Estimates for ideal, clean interfaces

Compound & Method & Remark & W$_{sep}$ [J/m^2] \\
\hline
La(111)/TiO$_2$(001) (anatase type) & surrogate r2SCAN+rVV10 & this method failed a lab check: a work of adhesion's change between two substrates & 2.14 \\